Q: What does ML-r2SCAN give for Zn2GeSiN4 (I-42m)?
A: The modulus of rigidity is 115 GPa.

Q: What does ML-r²SCAN+rVV10 give for Sc2O3-SiO2 glass (molar ratio 78.6:21.4) (remark: a learned potential made the glass)?
A: The Young's modulus is 130 GPa.

Task: estimate the ML-r²SCAN+rVV10 with HSE06 band edges result for a S_Se center in AlGa2Se2S2 (R-3m, no. 166) (remark: further charges may be stable).
Answer: (+/0) level relative to the valence band maximum 0.15 eV

Q: What does ML-r2SCAN give for Sn6In10Mg13Sr5 (Fm-3m, no. 225)?
A: The incompressibility is 41.6 GPa.

Q: What does ML-r²SCAN+rVV10 with HSE06 band edges give for Imm2 Cu2SnTe3(101) on Pa-3 RuTe2(100) (remark: this method failed a lab check)?
A: The Schottky barrier Φ_n is -0.30 eV.

Q: What does ML-r²SCAN+rVV10 give for amorphous Cu62Sr19Al11Ba8 oxide (remark: a learned potential made the glass)?
A: The dens. is 5.00 g/cc.

Q: What does ML-HSE06 give for the (011) facet of Pu3NiTl2O12 (P-1, no. 2) (from the bulk band edges)?
A: The ionisation energy is 7.12 eV.

Q: What does ML-HSE06 give for N on O's site in Ba2Mg(BO3)2 (R-3m) (remark: further charges may be stable)?
A: The (+/0) level relative to the valence band maximum is 0.76 eV.